Surrogate-model predictions

cubic Ni₃Si (110) with a cubic Pd (110) overlayer; estimated r2SCAN+rVV10; work of separation per unit area 4.66 J m-2
tetragonal KAgO (101) with a trigonal SrMg₂Bi₂ (0001) overlayer; estimated r2SCAN+rVV10; work of separation per unit area 0.67 J m-2